Surrogate-model predictions

[ML-predicted HSE06] Hf0.5Zr0.5O2 in hafnia's polar orthorhombic form, with Hf and Zr in alternate (001) planes, nearest-neighbour pair of Fe at a site normally held by Zr and Li at a site normally held by Hf (remark: shallow levels aren't counted): ε(0/-1) above the valence band maximum = 1.12 eV
[ML-predicted HSE06] monoclinic HfO2, first-neighbour pair formed by one N atom in an interstitial position and the Mn interstitial (remark: shallow levels aren't counted): transition level above valence band (+1/0) = 2.93 eV
[surrogate HSE06] β-Ga2O3, N at an O site next to an extra, interstitial C atom (remark: shallow levels aren't counted): thermodynamic charge transition level (0/-1) from the valence band = 3.95 eV
[ML-predicted HSE06] cubic diamond (C), Mg substituting for C and interstitial Li on neighbouring sites (remark: shallow levels aren't counted): transition level above valence band (+1/0) = 1.39 eV